BaMg(NbO₄)F in P2₁/c by ML-r2SCAN meta-GGA => modulus of elasticity in shear 46 GPa
Cu₅AlO₄ in R3̄m by ML-r2SCAN meta-GGA => modulus of elasticity in shear 28 GPa
Ni2SiP in Pnma by ML-r2SCAN meta-GGA => modulus of elasticity in shear 75 GPa
YLaP₂ in R3̄m by ML-r²SCAN+rVV10 => modulus of elasticity in shear 55 GPa
BaCu₁₄O₈ in P1 by ML-r²SCAN+U => modulus of elasticity in shear 7 GPa
Sr₂UPuN₄ in P2/m by ML-DFT-LDA => modulus of elasticity in shear 76 GPa
InSnSe₂ in I4mm by ML-r²SCAN+rVV10 => modulus of elasticity in shear 20 GPa
Ba2Th2Al4P4Pb in P222 by ML-r2SCAN meta-GGA => modulus of elasticity in shear 36 GPa